Learned estimates of DFT results (not simulated directly):

We ran ML-r²SCAN+rVV10 on C$_6$H$_{15}$N$_3$ONb$_2$ [P$\bar{3}$] and found that its density-of-states mass of conduction electrons is 12.2 m₀.